Estimates, from a fitted model

For each compound: ML-estimated band gap [eV]; ML-estimated volume per atom [Å³]; ML-estimated Debye temperature [kelvin]
tin gallium telluride Sn0.6Ga0.4Te: 0.54, 30.8, 190
SiCdS3: 3.2, 21.8, 260
R-3 Gd0.25Dy0.75I3: 3.2, 42.3, 120
Na0.25K0.75Ag2PS4: 2.9, 22.4, 220
Ag2La2S3F2: 2.5, 19.42, 280
AlLu4PrSr3O12: 5.4, 13.86, 410
AgPPdSe4: 1.6, 24.0, 160
rubidium dysprosium cadmium telluride RbDyCdTe3 (Cmcm, orthorhombic): 1.8, 35.3, 140
BiBr1.96Cl0.04: 2.0, 33.2, 120
KZn0.7SbHg0.3: 0.58, 31.5, 190
In5IO7: 2.7, 15.12, 320
YS0.94Se0.06O: 2.4, 17.34, 380
Eu3FeS3O3: 1.4, 17.41, 300
LiKSiO3 (P1, triclinic): 7.0, 12.81, 510
AlAgGe2O2Se4: 2.6, 23.0, 210
potassium indium cesium arsenide K3InCs6As4: 0.8, 39.6, 130
potassium lithium bromide KLiBr2: 7.0, 28.9, 190
cesium strontium sulfide Cs2SrS2 (Ibam, orthorhombic): 3.8, 36.9, 160
B3PO6: 6.9, 11.49, 430
zinc manganese gallium selenide Zn0.93Mn0.07Ga2Se4: 2.4, 24.0, 250
Nd7BV2O17: 3.1, 14.02, 400
indium sulfide InS3: 2.2, 22.7, 220
zinc magnesium tungsten oxide Zn0.37Mg0.63WO4: 4.1, 11.02, 420
S2Os0.94Eu0.06: 1.6, 15.90, 370
Ba3InSe4Br: 2.8, 31.5, 190
Si2.85Ge0.15N4: 5.2, 10.67, 950
barium gadolinium hafnium oxide Ba6Gd2Hf4O17: 5.2, 15.64, 420
Hg3ZnO2Cl4: 2.8, 22.3, 140
Na2KSb0.96As0.04: 1.1, 29.3, 240
InSbSe2S (R3m, rhombohedral): 1.3, 25.3, 190
Sn0.97Si0.03P2S6: 2.3, 23.0, 220
Sr8.007Sn0.04As7.949Ge2.003Se24: 1.4, 27.2, 200